Estimated by a model fitted to DFT

When interstitial K next to interstitial N in HfO2 (space group Pca21) is calculated with ML-predicted HSE06 (remark: shallow levels aren't counted), the transition level above valence band (0/-2) is 5.69 eV.

We ran estimated r2SCAN on the Fe interstitial with charge +1 in β-Ga2O3 and found that its migration barrier is 0.13 eV.

When the nearest-neighbour configuration of F substituting for Se and Re substituting for W in bulk 2H-WSe2 is calculated with surrogate HSE06, the binding energy (positive if they attract) (F_Se(0) + Re_W(+1) → F_Se–Re_W(+1)) is 0.11 eV.

When Al replacing a Ce atom next to C substituting for O in fluorite CeO2 is calculated with ML-predicted HSE06, the binding energy (positive if they attract) (between neutral defects) is 3.14 eV.

We ran ML-HSE06 on interstitial Ga next to interstitial vanadium (V, which isn't a vacancy) in wurtzite GaN (space group P63mc) and found that its complex binding energy (Gaᵢ¹⁺ + vanadiumᵢ¹⁺ -> (Gaᵢ–vanadiumᵢ)²⁺, energy cost of separating the pair) is 0.85 eV.

We ran ML-estimated HSE06 on a nearest-neighbor pair of Sb on the Si site and As replacing a Si atom in 4H-SiC (remark: shallow levels aren't counted) and found that its +2/0 level below the conduction band minimum is 0.2 eV.

When La at a site normally held by Zr in the first coordination shell of Cu at a site normally held by Hf in HfZrO4 (space group Pc) (an ordered alloy) is calculated with ML-predicted HSE06, the binding energy evaluated at the host's own trapped hole's level is 1.14 eV.

We ran ML-estimated HSE06 on Zn on Si's site next to interstitial H in α-quartz SiO2 (space group P3221) and found that its binding energy for all-neutral constituents is 6.09 eV.

When the As_O-O_N pair in orthorhombic Si2N2O is calculated with ML-predicted HSE06 (remark: shallow levels aren't counted), the thermodynamic +2/+1 level above the valence band is 0.41 eV.

When a complex of substitutional Mn on the Al sublattice and a vacant As site in zinc-blende AlAs is calculated with estimated HSE06, the binding energy (positive if they attract) (between neutral defects) is 1.69 eV.

When an O atom occupying a Ge site next to a Li atom at an interstitial site in germanium is calculated with surrogate HSE06, the binding energy of the +1 complex is 0.83 eV.

We ran estimated HSE06 on the W-on-Mo substitution immediately neighbouring Ti occupying one Mo site in bulk 2H-MoS2 (remark: shallow levels aren't counted) and found that its location of ε(-1/-2) above the valence band edge is 0.66 eV.

We ran ML-estimated HSE06 on Ni replacing a Ti atom next to Sr in place of one Ti atom in anatase TiO2 and found that its pair binding energy (Ni_Ti(0) + Sr_Ti(+1) → Ni_Ti–Sr_Ti(+1)) is 0.77 eV.

We ran ML-predicted HSE06 on Mg on Ga's site next to W on Ga's site in zinc-blende GaAs and found that its equilibrium binding energy at mid-gap is 0.35 eV.

When a substitutional Ti impurity complexed with vanadium in an interstitial position in silicon is calculated with ML-HSE06, the pair binding energy (Ti_{Si}^0 + vanadium_{i}^0 → (Ti_{Si}-vanadium_{i})^0, positive = bound) is 0.44 eV.

We ran ML-estimated HSE06 on Si occupying one Al site directly beside the Zn-on-Al substitution in wurtzite AlN and found that its charge-neutral pair binding energy is 5.34 eV.